Surrogate-model predictions

compound  space group  case  method  binding energy (E_F at midgap, positive = bound) [eV]
diamond cubic silicon  No. 227  pair made of interstitial vanadium and interstitial Mn  estimated HSE06 hybrid DFT  0.72